Rough figures, taken from calculations and perturbed at random.

The approximate r²SCAN result for the energy relative to the main interface site (as an interstitial, in the interior of Ge) of H_i at the GaAs/Ge(110) heterointerface (1.46×10¹⁴ per cm²) (remark: another sort of site lies lower) is 0.09 eV.
Applied to aluminum substituted for germanium or silicon at the interface of Si0.5Ge0.5 grown on Si(110) (1.19×10¹⁴ per cm²) (remark: the alloy is an ordered stand-in), approximate HSE06 gives the energy relative to the main interface site (in place of Si, in the interior of Si0.5Ge0.5) as about -0.01 eV.
When Bi in place of Ge or Si at the interface of Ge on Si(110) (1.59×10¹⁴ per cm²) is treated with approximate r²SCAN, the energy relative to the main interface site (in place of Si, in the third atomic layer of Si) is about 0.04 eV.
The entry for H_i at the GaP/Si(001) heterointerface (1.69×10¹⁴ per cm²) records the approximate HSE06 energy relative to the main interface site (as an interstitial, in the interior of GaP) as about 0.42 eV.
